These calculated values have been blurred a little, so none is exact

{"formula": "monoclinic HfO2", "case": "Mg substituting for Hf as a nearest neighbour of a single Ta atom replacing Hf", "xc": "approximate HSE06", "-1/-2 level, VBM-referenced [eV]": 5.21}